| Crystal | Symmetry | System | Method | Result |
|---|---|---|---|---|
| Ru with Hf in solid solution (900 K) | - | - | ML-DFT (r2SCAN) | grain-boundary segregation free energy ΔG_seg -0.5 eV |
| NaW2O2Br6 | P-1 | (010) surface, from the bulk band edges | ML-DFT (r2SCAN) | ionization potential 5.9 eV |
| Y6Rh2Bi | Immm | (105) surface | ML-DFT (r2SCAN) | workfunction 3.3 eV |
| rhombohedral antimony | R3̄m, no. 166 | dilute limit of Ba doping | ML-r2SCAN+rVV10 | heat of solution with respect to the pure elemental solute -1.1 eV |